Estimates for ideal, clean interfaces

When the Ce(111)/B-terminated aluminium diboride-type MgB₂(101̄4) interface is calculated with ML-r2SCAN+rVV10 (remark: this method has passed no lab check, and failed one on pairs that react), the work of separation is 2.7 J/m².

When Fd-3m NdMg2(111) on Fm-3m PbS(110) is calculated with ML-r2SCAN+rVV10 (remark: this method failed a lab check: work of separation), the work of separation is 1.9 J/m².

We ran ML-r2SCAN+rVV10 on tetragonal Nb₄O₅(100) on fcc Ni(100) and found that its work of separation is 3.8 J/m².

We ran ML-r2SCAN+rVV10 on I4/mmm In(110) on I4/mmm OsAl2(001) (remark: this method failed a lab check: work of separation) and found that its work of separation is 1.6 J/m².